Zr₂NiPd₃Se₉ in R3, No. 146 by ML-r2SCAN meta-GGA => incompressibility 66 GPa
Fe3TaO7 in P-1 by ML-r2SCAN meta-GGA => incompressibility 176 GPa
orthorhombic Al₂Mo₃O₁₂, silicon at the aluminum position, in the growth that favours it most by ML-r²SCAN with HSE06 band edges (remark: further charges may be stable) => formation energy ΔE_f with the Fermi level at the center of the bandgap 0.9 eV
Ni(001)/B-terminated ReB₂(0001) by ML-r²SCAN+rVV10 (remark: this method failed a lab check) => work of separation W_sep 4.1 J/m²
Ca0.5Pb0.5Zr0.5Hf0.5O3/BaZrO3 on LaAlO3(001) by an ML model of a dielectric-dependent hybrid with spin–orbit coupling (remark: this method failed a lab check) => conduction-band edge of BaZrO₃ above that of Ca₀.₅Pb₀.₅Zr₀.₅Hf₀.₅O₃ -0.7 eV
cubic C(111) deposited on AlGaN₂(100) [wurtzite (11-20)] by ML-r²SCAN+rVV10 with HSE06 band edges => valence-band edge of C above that of AlGaN₂ 1.6 eV
amorphous Zr₀.₅₅Li₀.₄₅O₀.₅₃N₀.₅₃ by ML-r2SCAN meta-GGA (remark: a learned potential made the glass) => static dielectric constant 22
WOs in Pmma, (111) surface by ML-r2SCAN meta-GGA => workfunction 4.9 eV
amorphous Sn₂₂Sb₄Te₂₁Se₅₃ by ML-HSE06 hybrid DFT (remark: a learned potential made the glass) => predicted E_g excluding tail states 1.5 eV
monolayer MoSSe (S side down) on Ti3C2Cl2 by ML-r²SCAN+rVV10 with HSE06 band edges (remark: this method failed a lab check) => E_c − E_F at the interface 0.3 eV
In(101) on LaInO3(001) (orthorhombic perovskite structure) by ML-r²SCAN+rVV10 with HSE06 band edges => E_c − E_F at the interface 1.4 eV
Y₂CuO₄ in Cmce, No. 64 by ML-r²SCAN and HSE06 => static dielectric constant 15
Li₈Ti₁₂B₃₂Br(0001) surface in R3̄m, No. 166 by an ML model of the study of adsorption in HSE06 (starting from r²SCAN's structures) => S adsorption energy (HSE06) -0.1 eV
β-W, dilute solid solution of manganese by ML-r2SCAN meta-GGA => enthalpy of solution from the pure element 0.5 eV
CdSb₂O₆ in P3̄1m, No. 162 by ML-r2SCAN meta-GGA => modulus of elasticity in shear 54 GPa
La2Sn5Ir3Ru3 in R3m by ML-r2SCAN meta-GGA => plasma frequency 2.5 eV
MgBi4O9 in P2/c, (011) surface by ML-r2SCAN meta-GGA => ionization energy 6.1 eV
Y2Te2S in Fddd, (001) surface by ML-r²SCAN+rVV10 => surface energy 0.5 J/m²
LaZnAsO in P4/nmm by an ML model of an optimally tuned hybrid with spin-orbit coupling => predicted energy band gap 1.3 eV
PbAs₂O₆ in C2/c, No. 15 by ML-r2SCAN meta-GGA => electronic part of the relative permittivity at the r²SCAN level 3.6
SnS₂ in P6₃mc, No. 186, niobium at the tin position by ML-r²SCAN+rVV10 with HSE06 band edges (remark: further charges may be stable) => trap level E_t − E_v (0/+1) 1.2 eV
AgLaOS(001) deposited on TaON(100) by ML-r²SCAN+rVV10 with HSE06 band edges => valence-band edge of AgLaOS above that of TaON 2.4 eV
GeC in P6₃mc, No. 186, arsenic at the germanium position by ML-HSE06 hybrid DFT (remark: further charges may be stable) => trap level E_t − E_v (0/+1) 2.6 eV
Fm-3m NdSe(100) on P4/nmm BaHfN2(001) by ML-r²SCAN+rVV10 with HSE06 band edges (remark: this method failed a lab check; 4f levels left out) => E_c − E_F at the interface 0.2 eV